Estimates from a network trained on simulations for possibly hypothetical materials (not simulated directly).

When the Mo5 Ta1(112̄) surface in C2/m is calculated with ML-r2SCAN, the specific surface energy is 3.11 J/m^2.
When C9H11N3O2 in Cc is calculated with ML-HSE06, the high-frequency dielectric constant is 2.82.